A fitted model's guesses for known or invented materials (not simulated directly)

formula, symmetry, system, functional, remark, trap level E_t − E_v (0/−) [eV]
MgGeO3, C2221, Zn on Ge's site, ML-r2SCAN with HSE06 band edges, further charges may be stable, 2.21
K2GeTe4, Pnma, antisite germanium on the potassium sublattice (Ge_K), ML-HSE06, further charges may be stable, 0.77
Ba2ThGeO6, Fm-3m, antisite germanium on the thorium sublattice (Ge_Th), ML-r2SCAN with HSE06 band edges, further charges may be stable, 4.24
SrCaPb, Pnma, calcium vacancy (V_Ca), ML-HSE06, further charges may be stable, 0.00
In3AlN4, Cm, magnesium at the indium position (Mg_In), ML-HSE06, further charges may be stable, 0.13
SnS2, P-3m1, Mn on Sn's site, ML-r2SCAN+rVV10 with HSE06 band edges, further charges may be stable, 1.84
In3AlP4, P-43m, manganese at the indium position (Mn_In), ML-HSE06, further charges may be stable, 0.34
GaP, F-43m, Pt on Ga's site, ML-r2SCAN with HSE06 band edges, further charges may be stable, 1.00
TiSiO4, F-43m, nitrogen at the oxygen position (N_O), ML-HSE06, further charges may be stable, 2.99
AlN, F-43m, Si on N's site, ML-r2SCAN with HSE06 band edges, further charges may be stable, 3.17
SrAs, P-62m, O on As's site, ML-r2SCAN+rVV10 with HSE06 band edges, further charges may be stable, 0.12
AgCuAl2S4, I-42m, C on S's site, ML-DD-RSH-CAM, further charges may be stable, 1.68